{"compound": "monoclinic CoNb₂Se₆", "space_group": "C2/m", "method": "ML-r²SCAN+rVV10", "Fermi velocity vF (rms) [×10⁵ m/s]": 4.1}
{"compound": "tetragonal LaSiY", "space_group": "I4/mmm", "method": "ML-DFT-r2SCAN", "Fermi velocity vF (rms) [×10⁵ m/s]": 2.9}
{"compound": "cubic Fe₃Ga₁₆Hf₆Ir₃Ni₇", "space_group": "Fm3̄m", "method": "ML-DFT-r2SCAN", "Fermi velocity vF (rms) [×10⁵ m/s]": 2.3}
{"compound": "cubic Fe₈Ga₆Pt₉Zn₄", "space_group": "Pm3̄n", "method": "ML-DFT-r2SCAN", "Fermi velocity vF (rms) [×10⁵ m/s]": 3.8}
{"compound": "monoclinic Ca₂Pt₂Y", "space_group": "C2/c", "method": "ML-DFT-r2SCAN", "Fermi velocity vF (rms) [×10⁵ m/s]": 3.6}
{"compound": "orthorhombic As₂Sn₂Ti₅", "space_group": "Cmce", "method": "ML-DFT-r2SCAN", "Fermi velocity vF (rms) [×10⁵ m/s]": 2.2}
{"compound": "triclinic Ca₂Hf₆InPd₆Rh", "space_group": "P1", "method": "ML-DFT-r2SCAN", "Fermi velocity vF (rms) [×10⁵ m/s]": 2.9}
{"compound": "orthorhombic Co₂EuGa₃", "space_group": "Cmcm", "method": "ML-DFT-r2SCAN", "Fermi velocity vF (rms) [×10⁵ m/s]": 2.1}
{"compound": "tetragonal Au₆In₈PtRh₃", "space_group": "P4̄2₁m", "method": "ML-DFT-r2SCAN", "Fermi velocity vF (rms) [×10⁵ m/s]": 6.7}
{"compound": "orthorhombic Cu₆Si₆Zr", "space_group": "Immm", "method": "ML-DFT-r2SCAN", "Fermi velocity vF (rms) [×10⁵ m/s]": 6.1}
{"compound": "HfAlFe2", "space_group": "P4/mmm", "method": "ML-DFT-r2SCAN", "Fermi velocity vF (rms) [×10⁵ m/s]": 2.9}
{"compound": "cubic AuMgNi₄", "space_group": "F4̄3m", "method": "ML-DFT-r2SCAN", "Fermi velocity vF (rms) [×10⁵ m/s]": 3.6}
{"compound": "rhombohedral GaGePd₄Sc₂", "space_group": "R3̄m", "method": "ML-DFT-r2SCAN", "Fermi velocity vF (rms) [×10⁵ m/s]": 5.5}
{"compound": "orthorhombic Co₃Fe₄Ni₄Pt", "space_group": "Cmcm", "method": "ML-DFT-r2SCAN", "Fermi velocity vF (rms) [×10⁵ m/s]": 4.7}
{"compound": "trigonal Au₅Si₆", "space_group": "P3", "method": "ML-DFT-r2SCAN", "Fermi velocity vF (rms) [×10⁵ m/s]": 5.2}
{"compound": "orthorhombic Al₂Ni₅Pb", "space_group": "Immm", "method": "ML-DFT-r2SCAN", "Fermi velocity vF (rms) [×10⁵ m/s]": 4.0}